A machine-learned model estimated all of the following values to approximate the stated functional; they are not calculations or measurements. Some random noise has been added.

Modelling the Sn(100)/Si3N4(0001) (β-silicon nitride structure) stack with F at an areal density of 12.0 nm^-2 between the layers (remark: this method failed its lab check) with surrogate r2SCAN+rVV10, one finds that the relaxed work of separation (impurity left on the energetically preferred surface) is 1.4 J/m2.
For an interstitial Al atom at the interface that Si(110) forms with Ir2Si (remark: an idealized interface), the surrogate r2SCAN dopant segregation energy (best interface site relative to the semiconductor interior, negative if the interface is preferred) is -3.1 eV.
With the surrogate HSE06 functional, the pair dissociation energy (energy needed to split the neutral pair into isolated neutral defects) for a complex of an extra F atom between lattice sites and an interstitial Ta atom at nearest-neighbour separation in InP works out to 1.61 eV.
According to surrogate HSE06, the neutral complex binding energy for a complex of Cr at an interstitial site and an interstitial Au atom at nearest-neighbour separation in rhombohedral LaAlO3 equals 2.9 eV.
With exchange and correlation described by surrogate r2SCAN, the separation energy per unit area (after relaxation, impurity kept on the side that minimizes the energy) for Ru(0001)/rock salt-type TaN(001) with a sheet density of 7.3e14 Zr atoms per cm² between film and substrate (remark: not checked against measurements) is 2.2 J/m².
Surrogate r2SCAN predicts the bulk-to-interface transfer energy (dopant energy at the best interface site minus that in the semiconductor) for the C_Si substitutional defect at the interface of ScGe on Si(110) (remark: an idealized interface) to be -1.2 eV.
System: the vacancy-dopant cluster B2Mg2V in Si; functional: surrogate HSE06; overall cluster binding energy (all species neutral, positive when more stable than the fully separated parts): 4.6 eV.
The predicted bulk-to-interface segregation energy for S at a site normally held by Si at the plane of contact between amorphous Al0.5Ca0.5O0.91N0.23 and Si3Ge(001) (remark: an idealized interface; a learned potential made the glass), using surrogate r2SCAN, is about -1.38 eV.
Note on Ni(111) in contact with rutile-type SnO2(100) across an interface containing 13.2 Al atoms per square nanometre (remark: this method failed a lab check: a work of adhesion's change between two substrates): work of separation after relaxation with surrogate r2SCAN+rVV10 is 3.76 J/m².
With exchange and correlation described by surrogate HSE06, the binding energy (cost of moving the two defects far apart, all species neutral) for the first-neighbour pair formed by interstitial Ni and Bi at a site normally held by O in cuprite Cu2O is 1.7 eV.
For Sb occupying one Se site adjacent to Cl at an interstitial site in bulk 2H-WSe2, the neutral-pair binding energy expected from surrogate HSE06 is 0.68 eV.
